Properties predicted by machine learning for known or invented materials (not first-principles results)

We ran ML-r2SCAN+rVV10 on melt-quenched amorphous 18.3Y2O3–36.7TiO2–24.9HfO2–20.1SiO2 (mol%) (remark: a learned potential made the glass) and found that its modulus of elasticity in tension is 115 GPa.